Au1 O3 P1 (Cmcm)
functional: ML-HSE06
estimated VBM–CBM gap: 2.53 eV

Fe2ScO5 (P4/mmm)
functional: ML-HSE06
estimated VBM–CBM gap: 0.04 eV